Learned estimates of DFT results for known or invented materials:

compound	symmetry	system	functional	remark	(+1/0) level relative to the valence band maximum [eV]
KNaAcNbO5	P4/nmm, #129	V_O center	ML-DD-RSH-CAM	further charges may be stable	5.33
In2SnS4	Fd-3m, #227	V_In center	ML-HSE06	further charges may be stable	0.29
KAsP2O7	P21/c, #14	K_As center	ML-r2SCAN with HSE06 band edges	further charges may be stable	1.38
ruthenium(IV) sulfide	Pa-3, #205	F_S center	ML-r2SCAN with HSE06 band edges	further charges may be stable	1.19
Al2GeS4	C2/m	Cl on Ge's site	ML-HSE06	further charges may be stable	0.44
Cu2CdGeTe2S2	C2	Ni on Cu's site	ML-r2SCAN with HSE06 band edges	further charges may be stable	0.44
BiGaO2(CO3)	Pbcm	interstitial H	ML-HSE06	further charges may be stable	3.67
Ag2ZnO4	I41/a, #88	Co_Zn center	ML-r2SCAN with HSE06 band edges	further charges may be stable	1.36